Task: estimate the ML-DFT-r2SCAN result for NClIn₄ in C2/m, #12.
Answer: bare conduction-electron plasma energy Ep 3.3 eV

Q: What does ML-DFT-r2SCAN give for Fe4CoAlSi4 in R3m?
A: The volume-specific absorption cross-section σ_abs/V of a small sphere in H₂O (700–1350 nm) is 5.3 μm²/μm³.

Task: estimate the ML-DFT-r2SCAN result for CaCrNi₄ in F4̄3m, #216.
Answer: real permittivity ε′ at 633 nm -10

Q: What does ML-r2SCAN+rVV10 give for Cd₄Se₃S in Pmn2₁, #31 (at 300 kelvin)?
A: The percentage of κ_lat carried by phonon coherences is 3.

Q: What does ML-r2SCAN+rVV10 and r2SCAN give for Li₂TeSe₂S in Cc, #9?
A: The total intensity of the IR-active modes is 2203 km/mol.

Q: What does ML-DFT-r2SCAN give for HfCuZn₆ in P4/mmm, #123?
A: The visible light transmittance of a 10 nm film is 20 %.

Q: What does ML-r2SCAN+rVV10 give for Mg2HgTe3S2 in P21 (at 300 K)?
A: The median mean free path of heat-carrying phonons is 17 nm.

Q: What does ML-r2SCAN+U give for CuCrIrO₆ in Pnn2, #34?
A: The magnetic moment per atom is 0.00 μB/atom.